Note: every value here is a machine-learned estimate of the named method's result; none was calculated or measured. Some random noise has been added.

We report the ML-estimated HSE06 binding energy (energy released when two neutral defects form a neutral pair) for the N-on-Si substitution immediately neighbouring a single Li atom replacing Ge in SiGe, ordered as zinc blende (the real alloy is random) as 2.9 eV.
ML-estimated HSE06 puts the interstitial trapping energy for the defect in Ge (Fd-3m) made by adding the Ti_i defect to a cluster of four Be substituted next to a vacancy (remark: all defects neutral) at about 2.1 eV.
In ML-estimated HSE06, the interstitial-to-cluster binding energy associated with an interstitial vanadium atom added to a complex of one vacancy and three P on adjoining lattice sites in Ge (remark: all defects neutral) is about 3.6 eV.
Estimated binding energy of the added interstitial for a dopant-vacancy complex of composition Ge4V in Si with a single Cr interstitial attached (remark: all defects neutral) (ML-estimated HSE06): about 2.9 eV.
This section concerns the Hf-on-Ge substitution paired with the Zr interstitial at nearest-neighbour distance in SiGe, ordered as zinc blende (the real alloy is random), whose binding energy (neutral pair relative to its separate neutral parts, positive if bound) in ML-estimated HSE06 is 1.2 eV.
Result for a vacant site bordered by two Be in substitutional positions in Si (Fd-3m) after capturing interstitial Co (remark: all defects neutral), ML-estimated HSE06 level, binding energy of the added interstitial: about 2.4 eV.
We report the ML-estimated HSE06 pairing energy (isolated neutral defects minus neutral pair, positive if bound) for Pt occupying one Si site and Pt on a host lattice site on neighbouring sites in Si as about 0.71 eV.
The predicted total complex binding energy (summed formation energies of the neutral constituents minus that of the neutral cluster) for a vacancy decorated with two Si and two Be on adjacent substitutional sites in germanium, using ML-estimated HSE06, is about 1.2 eV.
